Estimates, from a fitted model

# ML-estimated highest optical mode frequency [cm⁻¹]; ML-estimated incompressibility [GPa]
Sr0.92Cu0.08O: 396 100
OsSnK2Cl10: 369 12
AuMnC2: 1514 90
NbYGd6Sr5O18: 709 120
K0.55Cs0.45Cl: 149 17
Na1.6Ag0.4MnV2O7: 902 73
CsSe2Br [P21/c, monoclinic]: 246 12
Sr2TeO5: 764 110
ScSn0.01Ga0.99Ir2 [Fm-3m, cubic]: 271 230
GaCr3Si3Se10: 546 42
InYbO3: 628 170
Sr3V2(SO4)4: 1219 54
CuClO2: 856 28
N6Br4O2: 1531 9
Na2FeO2: 591 56
TlTe2: 144 24
ZrC0.73O0.27: 606 220
Ca3.5Er0.5Bi3: 199 42
Ge1.955Sb1.565As0.3Te4.748Pb0.432: 185 38
PdEu2C2: 973 69
NdH2Cl [R-3m, rhombohedral]: 1226 47
TiGdCsO4 [P-421m, tetragonal]: 817 71
Pb10Ta6O26H2: 1406 57
La0.61Pb0.39MnO3: 629 140
ScSmSe3: 254 69
MnNa2H9: 2005 22
Cl3K2NiO5Tm3: 663 56
FeBaCl4: 297 28
F10RbSc3: 586 64
BaGaO2: 659 80
KB8: 1204 130
Ti1.02Se0.5S1.5: 370 45